{"formula": "Ge0.6875Si0.3125/Ge0.40625Si0.59375 heterostructure, pseudomorphic on Si0.875Ge0.125(001)", "xc": "ML-HSE06 + SOC", "remark": "this method failed a lab check", "barrier height for holes going from the first layer to the second layer [eV]": 0.30}
{"formula": "Fe3 Mg50 U1", "sg": "Cmcm", "xc": "ML-r2SCAN meta-GGA", "incompressibility [GPa]": 41.3}
{"formula": "ZrGa2 contact on BeTe (001)", "xc": "ML-r2SCAN meta-GGA", "interfacial energy σ [J/m²]": 0.69}
{"formula": "PbTi0.25Sn0.75O3/CaHfO3 heterostructure, pseudomorphic on KTaO3(001)", "xc": "an ML model of a dielectric-dependent hybrid + SOC", "remark": "this method failed a lab check", "barrier height for holes going from the first layer to the second layer [eV]": 0.97}
{"formula": "Ga0.0625In0.9375P/AlSb0.625P0.375 heterostructure, pseudomorphic on InP(001)", "xc": "ML-HSE06 + SOC", "remark": "this method failed a lab check", "barrier height for holes going from the first layer to the second layer [eV]": -0.47}
{"formula": "Lu1 Mo2 Na1 O8", "sg": "Pbcn", "xc": "ML-r2SCAN meta-GGA", "electronic dielectric constant": 3.54}
{"formula": "Ga0.0625In0.9375As/Ga0.875Al0.125P heterostructure, pseudomorphic on In0.75Al0.25As(001)", "xc": "ML-HSE06 + SOC", "remark": "this method failed a lab check", "barrier height for electrons going from the first layer to the second layer [eV]": 0.45}
{"formula": "cubic LaS (100) on orthorhombic SrCaGe (001)", "xc": "ML-r2SCAN+rVV10", "remark": "this method failed a lab check", "interface separation energy [J/m²]": 0.82}
{"formula": "O1 S3 Y4", "sg": "I4/mmm", "case": "(100) surface plane", "xc": "ML-r2SCAN meta-GGA", "work function [eV]": 2.15}
{"formula": "Ge7 O16 Pd1", "sg": "P2", "case": "(100) surface plane", "xc": "ML-r2SCAN meta-GGA", "E_surf [J/m²]": 1.29}
{"formula": "Ba3ZnNb2O9", "sg": "P-3m1", "case": "Sc on Nb's site, in the growth that favours it most", "xc": "ML-r2SCAN with HSE06 band edges", "remark": "further charges may be stable", "formation energy with the Fermi level at midgap [eV]": -0.55}
{"formula": "HfSiS contact to monolayer MoSSe (S side down)", "xc": "ML-r2SCAN+rVV10", "energy per unit area to separate the interface into unrelaxed slabs [J/m²]": 0.30}
{"formula": "ScAlN2", "sg": "Pmc21", "case": "Fe on Al's site", "xc": "ML-DD-RSH-CAM", "remark": "further charges may be stable", "transition level ε(-1/0) measured from the VBM [eV]": 2.94}
{"formula": "Al0.61Ti0.27Hf0.12O1.7 glass", "xc": "ML-r2SCAN meta-GGA", "remark": "a learned potential made the glass", "static relative permittivity ε_r": 14.2}
{"formula": "NaInSnSe4", "sg": "I4/mmm", "xc": "ML-r2SCAN+rVV10", "average lattice thermal conductivity κ_L at 300 K without isotope scattering (Boltzmann transport equation, r2SCAN) [W/mK]": 1.05}
{"formula": "LaNb(PO4)2(SO4)", "sg": "Cc", "xc": "ML-r2SCAN meta-GGA", "hole effective mass [mₑ]": 5.8}
{"formula": "As3 B3 C1 V5 Y12", "sg": "Pmm2", "xc": "ML-r2SCAN meta-GGA", "intrinsic resistivity at 300 K [μΩ·cm]": 174}
{"formula": "NiCr2O7", "sg": "I41/a", "xc": "ML-HSE06, on the structure from r2SCAN+U+rVV10", "electronic dielectric constant": 4.04}
{"formula": "Ca1 N6 Y5", "sg": "C2/m", "xc": "ML-r2SCAN meta-GGA", "incompressibility [GPa]": 156}
{"formula": "P63/mmc Hf(10-10) on P63/mmc Nb4GaN3(0001)", "xc": "ML-r2SCAN+rVV10", "remark": "this method failed a lab check", "interface separation energy [J/m²]": 4.52}
{"formula": "Sc2Rh3Zn4", "sg": "Fmmm", "xc": "ML-r2SCAN meta-GGA", "formation energy [eV per atom]": -0.59}
{"formula": "Cd5 O1 S4", "sg": "R3m", "case": "(11-20) surface plane, from the bulk band edges", "xc": "ML-HSE06 hybrid DFT", "VBM depth below vacuum [eV]": 6.65}
{"formula": "YSn3 on 6H-SiC(0001)", "xc": "ML-r2SCAN with HSE06 band edges", "remark": "this method failed a lab check", "Φ_Bn [eV]": 1.10}
{"formula": "LaInO3 (100) (orthorhombic perovskite structure) with a Ni (001) overlayer", "xc": "ML-r2SCAN+rVV10 with HSE06 band edges", "Φ_Bn [eV]": 1.42}